ML estimates

amorphous HfSiO4 with a crystalline Ru3WC4 metal gate / ML-DFT-r2SCAN (remark: a learned potential made the glass) / unrelaxed interfacial separation energy per unit area: 0.73 J/m²
amorphous ZrO2 with an IrAl metal gate / ML-DFT-r2SCAN (remark: a learned potential made the glass) / unrelaxed interfacial separation energy per unit area: 2.71 J/m²